| formula | space group | method | remark | result |
|---|---|---|---|---|
| In₀.₉₃₇₅Ga₀.₀₆₂₅As/In₀.₄₃₇₅Ga₀.₅₆₂₅P, coherently strained to (001)-oriented AlSb | - | ML-HSE06 with spin–orbit coupling | this method failed a lab check | barrier height for electrons going from In₀.₉₃₇₅Ga₀.₀₆₂₅As to In₀.₄₃₇₅Ga₀.₅₆₂₅P 0.47 eV |
| Zr₃Sc₁₂MnAl₈ | Pmmm | ML-DFT-r2SCAN | - | plasma energy 2.07 eV |